These notes report only estimates from a machine-learned model of what the named methods would give, not calculations or measurements. Some random noise has been added.

For the defect-defect binding energy for the N interstitial immediately neighbouring substitutional Cd on the Hf site in hafnon, HfSiO4 (remark: all defects neutral), the ML-HSE06 value is 2.5 eV.
Result for W(110) on V-ended V3Si(001) (A15 structure) with an amount of H equivalent to 1.00 ML between them (remark: this method has passed no lab check, and failed one on pairs that react), ML-r2SCAN+rVV10 level, relaxed work of adhesion: 3.4 J/m2.
Property: neutral binding energy (referenced to the two isolated neutral defects, positive if pairing is favoured); system: Cd at a site normally held by Al directly beside the Zr-on-Al substitution in AlN (P63mc); ML-HSE06 value: 4.5 eV.
The ML-HSE06 data give the defect-defect binding energy for a complex of Mn at an interstitial site and a single Li interstitial at nearest-neighbour separation in La2O3 (remark: all defects neutral) as about 1.25 eV.
In ML-r2SCAN, the relaxed separation energy per unit area associated with Au(111) deposited over 9.2 atoms of F per square nanometre on RhSi(001) (FeSi structure) (remark: not checked against measurements) is 0.1 J/m2.
Question: For Mg substituting for Si in the interfacial region of YNi (relaxed from COD 2106095)/Si(001) (remark: an idealized interface), what is the segregation energy in ML-r2SCAN? Answer: -2.5 eV.
For an interstitial Co atom adjacent to Cl occupying one O site in SnO, the ML-HSE06 neutral-pair binding energy (positive when the pair is more stable than its separate neutral parts) is about 0.1 eV.
The ML-r2SCAN dopant segregation energy (positive if the dopant prefers the semiconductor interior to every interface site) for an interface between Sb and Si(001) containing one Se atom in place of a host Si atom (remark: an idealized interface) is -1.59 eV.
In this work, the neutral-pair binding energy for silicon containing Se on a host lattice site and Ti substituting for Si as nearest neighbours at the ML-HSE06 level is 1.4 eV.
Our ML-r2SCAN estimate of the relaxed work of separation (cost per unit area of detaching the film, with the impurity on the more favourable face) for an interface holding 0.20 ML of N between Cu(111) and baddeleyite-type ZrO2(-111) (remark: not checked against measurements) is 1.1 J/m2.
Question: For Ni(111) on rutile-type IrO2(110) with S at 7.5 atoms per nm² where the two meet (remark: this method has passed no lab check, and failed one on pairs that react), what is the work of separation in ML-r2SCAN+rVV10? Answer: 1.22 J/m².
Using ML-HSE06, we find that the interstitial binding energy (relative to the existing neutral cluster and a distant neutral interstitial, positive if bound) for a vacancy decorated with four Sn on adjacent substitutional sites in germanium after capturing one W atom in an interstitial position is 2.0 eV.
With ML-r2SCAN, the segregation energy (minimum dopant energy over interface sites minus its energy within the semiconductor) for a single Au interstitial at the Si(001) face beneath a layer of CuTe (remark: an idealized interface) is -2.16 eV.
In this work, the pair binding energy (energy of the isolated neutral defects minus that of the neutral pair) for Ge (Fd-3m) with one Zr atom in place of a host Ge atom sitting right next to a single W interstitial at the ML-HSE06 level is 1.97 eV.
For an overlayer of CuZn(110) on WSi2(001) (molybdenum disilicide structure) with B impurities at 9.7e14 cm⁻² at the buried interface (remark: not checked against measurements), ML-r2SCAN gives the relaxed work of separation (impurity left on the energetically preferred surface) as about 1.9 J/m2.
The relaxed work of separation (cost per unit area of detaching the film, with the impurity on the more favourable face) obtained with ML-r2SCAN for the TiN(001)/CoSi(110) (FeSi structure) interface with H impurities at 1.1e15 cm⁻² (remark: not checked against measurements) is 0.1 J/m².
For the pair binding energy (neutral charge states, negative if unbound) of the O_i defect as a nearest neighbour of Be at a site normally held by W in WSe2 (P63/mmc), ML-HSE06 yields 1.3 eV.
